Estimated by a model fitted to DFT

Task: estimate the ML-predicted r2SCAN+rVV10 result for V(110)/NbC(001) (remark: this method has passed no lab check, and failed one on pairs that react).
Answer: interface separation energy 4.36 J/m²

Task: estimate the ML-predicted r2SCAN+rVV10 result for the P2_1/c MoO2(10-1)/Pm-3m NdB6(111) interface.
Answer: work of separation per unit area 1.77 J/m²

Q: What does ML-predicted r2SCAN+rVV10 give for P63/mmc CuS(0001) on P4/nmm BiOCl(001) (remark: this method failed a lab check: work of separation)?
A: The work of separation per unit area is 0.41 J/m².

Q: What does ML-predicted r2SCAN+rVV10 give for the Pm-3m TbZn(110)/P2_1/m HfTe3(001) interface?
A: The work of separation per unit area is 1.65 J/m².

Task: estimate the ML-predicted r2SCAN+rVV10 result for the Fm-3m YH2(111)/P6_3mc ZnO(0001)A interface (remark: this method failed a lab check: work of separation).
Answer: work of separation per unit area 2.96 J/m²

Q: What does ML-predicted r2SCAN+rVV10 give for the Fm-3m CoSi2(110)/Pnnm Pd2B(101) interface?
A: The work of separation per unit area is 3.34 J/m².

Task: estimate the ML-predicted r2SCAN+rVV10 result for C2/c Ta2O5(100) on Pmc21 ScAlN2(010) [wurtzite (10-10)].
Answer: work of separation per unit area 2.03 J/m²

Q: What does ML-predicted r2SCAN+rVV10 give for Ni(111)/HfN(110) (remark: this method has passed no lab check, and failed one on pairs that react)?
A: The interface separation energy is 3.89 J/m².

Task: estimate the ML-predicted r2SCAN+rVV10 result for the Pnnm NiSb2(010)/C2/m As2Te3(100) interface (remark: this method failed a lab check: work of separation).
Answer: work of separation per unit area 0.66 J/m²

Q: What does ML-predicted r2SCAN+rVV10 give for the F-43m ZnTe(110)/P-62m NaO(10-10) interface?
A: The work of separation per unit area is 1.08 J/m².

Task: estimate the ML-predicted r2SCAN+rVV10 result for Fm-3m Pt(100) on P63mc CdS(0001)A (remark: this method failed a lab check: work of separation).
Answer: work of separation per unit area 2.14 J/m²

Q: What does ML-predicted r2SCAN+rVV10 give for the P-6m2 ZrTe(10-10)/Fddd TiSi2(111) interface?
A: The work of separation per unit area is 0.65 J/m².

Q: What does ML-predicted r2SCAN+rVV10 give for Fm-3m LaS(100) on Cmcm TlI(111) (remark: this method failed a lab check: work of separation)?
A: The work of separation per unit area is 0.68 J/m².

Q: What does ML-predicted r2SCAN+rVV10 give for the P6_3/mmc V2AlC(0001)/P6/mmm ThIr5(10-10) interface?
A: The work of separation per unit area is 5.54 J/m².

Q: What does ML-predicted r2SCAN+rVV10 give for P63/mmc Mo2GaC(0001) on I4/mcm W2B(211)?
A: The work of separation per unit area is 5.91 J/m².

Task: estimate the ML-predicted r2SCAN+rVV10 result for Al(111)/Cu2O(111) (remark: this method failed a lab check: a work of adhesion's change between two substrates).
Answer: interface separation energy 2.04 J/m²

Q: What does ML-predicted r2SCAN+rVV10 give for the Fm-3m YH2(110)/P4/mmm MnAl(001) interface?
A: The work of separation per unit area is 2.18 J/m².

Task: estimate the ML-predicted r2SCAN+rVV10 result for Cmcm NbB(001) on P63/mmc AuSn(0001).
Answer: work of separation per unit area 2.75 J/m²

Q: What does ML-predicted r2SCAN+rVV10 give for Pm-3m ScPt(111) on Fm-3m Pt(111)?
A: The work of separation per unit area is 4.02 J/m².

Task: estimate the ML-predicted r2SCAN+rVV10 result for the P6/mmm NdGa2(0001)/C2/c Ta2O5(100) interface (remark: this method failed a lab check: work of separation).
Answer: work of separation per unit area 1.91 J/m²

Q: What does ML-predicted r2SCAN+rVV10 give for the P4_2/mnm MoO2(001)/P-62m Pd2Ge(10-10) interface?
A: The work of separation per unit area is 1.7 J/m².

Task: estimate the ML-predicted r2SCAN+rVV10 result for the Pm-3m NiAl(110)/P6/mmm SrPd5(11-21) interface.
Answer: work of separation per unit area 3.04 J/m²

Q: What does ML-predicted r2SCAN+rVV10 give for the Im-3m Fe(100)/Immm V3B4(110) interface?
A: The work of separation per unit area is 4.18 J/m².

Q: What does ML-predicted r2SCAN+rVV10 give for the I4/m Ti5Te4(110)/Pnma PdSi(011) interface?
A: The work of separation per unit area is 1.13 J/m².

Q: What does ML-predicted r2SCAN+rVV10 give for the I4/m Ga2Te5(100)/I4/mmm Bi2O2Te(101) interface?
A: The work of separation per unit area is 0.32 J/m².

Q: What does ML-predicted r2SCAN+rVV10 give for Sr(111)/ScN(001) (remark: this method failed its lab check)?
A: The interface separation energy is 0.68 J/m².

Task: estimate the ML-predicted r2SCAN+rVV10 result for Ag(111)/Ca-terminated CaZrO3(010) (remark: this method failed a lab check: a work of adhesion's change between two substrates).
Answer: interface separation energy 0.82 J/m²

Task: estimate the ML-predicted r2SCAN+rVV10 result for the P4_2/mnm Bi2MgO6(110)/Fm-3m CaO(100) interface.
Answer: work of separation per unit area 1.58 J/m²

Task: estimate the ML-predicted r2SCAN+rVV10 result for the P6_3/mmc Ta2GaC(0001)/P6_3/mmc Ti(0001) interface.
Answer: work of separation per unit area 5.09 J/m²

Q: What does ML-predicted r2SCAN+rVV10 give for P63/mmc Er(10-10) on Pnma HfSi(110)?
A: The work of separation per unit area is 2.75 J/m².

Q: What does ML-predicted r2SCAN+rVV10 give for the Pnma BaH2(100)/P6_3/mmc SrCuAs(10-12) interface?
A: The work of separation per unit area is 1.02 J/m².

Q: What does ML-predicted r2SCAN+rVV10 give for the Pm-3n Nb3Pt(110)/Pm-3m YAg(110) interface?
A: The work of separation per unit area is 3.5 J/m².